Calculated results with some random noise added

Within approximate HSE06, Mg on Hf's site next to W on Hf's site in monoclinic HfO2 (remark: the host may rearrange around Mg_Hf–W_Hf(+2)) is found to have a binding energy (positive if they attract) (Mg_Hf(0) + W_Hf(+2) → Mg_Hf–W_Hf(+2)) of 0.53 eV.
A vacant N site and Zn at a site normally held by Al side by side in wurtzite AlN was studied in approximate HSE06, where its position of the +1/0 level above the VBM equals 1.09 eV.
Within approximate HSE06, a complex of an extra, interstitial carbon atom and a fluorine interstitial in 4H-SiC is found to have an association energy for C_i(-1) + F_i(-1) → C_i–F_i(-2) of 0.41 eV.